Surrogate-model predictions

At the ML-estimated r2SCAN+rVV10 level, Rh(111)/MnP-structured NiSi(210) (remark: this method has passed no lab check, and failed one on pairs that react) shows a reversible work per unit area to separate the interface into two free surfaces of 4.21 J/m^2.
At the ML-estimated r2SCAN+rVV10 level, Fm-3m Pd(100) on P-6m2 NbN(10-12) shows a work per unit area to separate the interface into two free surfaces of 4.52 J/m^2.
At the ML-estimated r2SCAN+rVV10 level, Im-3m Li(110) on F-43m InP(110) (remark: this method failed a lab check: work of separation) shows a work per unit area to separate the interface into two free surfaces of 1.72 J/m^2.
At the ML-estimated r2SCAN+rVV10 level, P6/mmm YbSi2(10-11) on P63mc CdBr2(0001) (remark: this method failed a lab check: work of separation) shows a work per unit area to separate the interface into two free surfaces of 0.34 J/m^2.
At the ML-estimated r2SCAN+rVV10 level, orthorhombic Bi2SiO5(110) with a cubic Cu3TaS4(110) overlayer shows a work per unit area to separate the interface into two free surfaces of 1 J/m^2.
At the ML-estimated r2SCAN+rVV10 level, orthorhombic CaCl2(010) with a face-centered cubic Pb(111) overlayer (remark: this method failed a lab check: work of separation) shows a work per unit area to separate the interface into two free surfaces of 0.21 J/m^2.
At the ML-estimated r2SCAN+rVV10 level, cubic BaF2(111) with an orthorhombic ThSe2(101) overlayer shows a work per unit area to separate the interface into two free surfaces of 0.64 J/m^2.
According to ML-estimated r2SCAN+rVV10, face-centered cubic Pb(100) with a NaCl-type TbAs(100) overlayer has a work per unit area to separate the interface into two free surfaces of 0.68 J/m^2.
At the ML-estimated r2SCAN+rVV10 level, Cmcm FeAl6(100) on Im-3m Na(110) shows a work per unit area to separate the interface into two free surfaces of 1.07 J/m^2.
At the ML-estimated r2SCAN+rVV10 level, Sr(001)/ilmenite-structured MgTiO3(10−14) (remark: this method failed a lab check: a work of adhesion's change between two substrates) shows a reversible work per unit area to separate the interface into two free surfaces of 0.99 J/m^2.
According to ML-estimated r2SCAN+rVV10, tetragonal Nb5Ge3(110) with a cubic YB12(110) overlayer has a work per unit area to separate the interface into two free surfaces of 4.9 J/m^2.
At the ML-estimated r2SCAN+rVV10 level, cubic Sc3InN(100) with a cubic ScAl3(100) overlayer shows a work per unit area to separate the interface into two free surfaces of 2.51 J/m^2.